Estimates for ideal, clean interfaces

ZrW2 (111) [Fd-3m]/Er (10-10) [P63/mmc] stack by ML-r2SCAN+rVV10 => work of separation 3.89 J/m²
NiSi3P4 (102) [I-42m]/K3OI (110) [Pm-3m] stack by ML-r2SCAN+rVV10 => work of separation 0.43 J/m²
P63/mmc Re(10-10) on Fm-3m Fe3Si(111) by ML-r2SCAN+rVV10 => work of separation 4.85 J/m²
CoGe2 (201) [Cmce]/Nb2GaC (0001) [P63/mmc] stack by ML-r2SCAN+rVV10 => work of separation 4.5 J/m²